Machine-learning estimates for real and hypothetical materials (not calculations):

Hf5Sc5Au6 in Amm2, (102) surface by ML-DFT-r2SCAN => r2SCAN-calculated fluorine adsorption energy ΔE_F -3.19 eV
zirconium silicon telluride–ML MoSSe (S side down) interface by ML-r2SCAN+rVV10 => unrelaxed work of adhesion 0.29 J/m^2
LiInSn2Se6 in Cc, (010) surface by ML-DFT-r2SCAN => specific surface energy 0.30 J/m^2
Sn₂Na₂S₅ in C2/c by ML-r2SCAN+rVV10 (remark: without LO-TO splitting) => top zone-centre optical mode 356 1/cm
W₂RhCo₇Sc₄Lu₂ (1̄11) in P1 by ML-DFT-r2SCAN => work function φ 3.71 eV
body-centered cubic sodium (100) on top of orthorhombic germanium selenide (001) by ML-r2SCAN+rVV10 (remark: this method failed a lab check) => separation work 0.89 J/m^2
InTl₃Se₄ (211) in I4̄2m by ML-r2SCAN+rVV10 => specific surface energy 0.36 J/m^2
NiY₂Ce₃La₄ in P2₁/m by ML-DFT-r2SCAN => ω_p 1.82 eV